Machine-learning estimates, not calculations

I4/mmm Th2N2Te(101) on P213 FeSi(110) by ML-r²SCAN+rVV10 → work of separation 1.5 J/m²